formula; symmetry; theory; hole mass [m_e]
LaBa2AsO6; #225; ML-DFT-r2SCAN; 2.5
LiLuF4; P-42c; ML-DFT-r2SCAN; 9
Sn12Ta9O20F29; P21/c; ML-DFT-r2SCAN; 6
CoFeO3; R3m; ML-r2SCAN+U; 3.2
Sc7Ta24AlN48; P-1; ML-DFT-r2SCAN; 1.9
K2PbF4; P21/m; ML-r2SCAN+U+rVV10; 4
Sr2PoO; #129; ML-DFT-r2SCAN; 0.6
VNa2H2Cl2; #65; ML-r2SCAN+U+rVV10; 12